Estimated by a model fitted to DFT

ML-estimated r2SCAN+rVV10 gives Au2O3 (010) [Fdd2] with a SrF2 (110) [Fm-3m] overlayer a work of separation of 1.02 J/m².

ML-estimated r2SCAN+rVV10 gives Pnma ZrPtGe(001) on P-4m2 Ga2AsP(100) [zincblende (110)] (remark: this method failed a lab check: work of separation) a work of separation of 1.72 J/m².

ML-estimated r2SCAN+rVV10 predicts that SrF2 (110) [Fm-3m] with a Sr3Sn2O7 (100) [Cmcm] overlayer has a work of separation of 0.61 J/m².

ML-estimated r2SCAN+rVV10 gives SiO2 (01-11) [P3_221] with an Al2TiO5 (010) [Cmcm] overlayer a work of separation of 1.72 J/m².

ML-estimated r2SCAN+rVV10 gives IrGe (001) [Pnma] with a TaRu (101) [P4/mmm] overlayer a work of separation of 4.14 J/m².

ML-estimated r2SCAN+rVV10 predicts that NdCd (100) [Pm-3m] with a FePt (001) [P4/mmm] overlayer has a work of separation of 4.44 J/m².

ML-estimated r2SCAN+rVV10 gives TiO2 (101) [P4_2/mnm] with a MoS2 (0001) [P6_3/mmc] overlayer a work of separation of 0.34 J/m².

ML-estimated r2SCAN+rVV10 gives CaTi2O4 (001) [Cmcm] with a Pd3B (110) [Pnma] overlayer a work of separation of 2.09 J/m².